HfTe [P-6m2] by ML-r2SCAN meta-GGA -> Im ε_inter at ħω = 1.25 eV 18.3
orthorhombic CoNbIr2 [Pmma] by ML-r2SCAN meta-GGA -> Im ε_inter at ħω = 1.25 eV 39.2
tetragonal Zr3Mn2Ga15Co4Ir14 [P4/nmm] by ML-r2SCAN meta-GGA -> Im ε_inter at ħω = 1.25 eV 29.6
orthorhombic Bi2Hg [Immm] by ML-r2SCAN meta-GGA -> Im ε_inter at ħω = 1.25 eV 33.6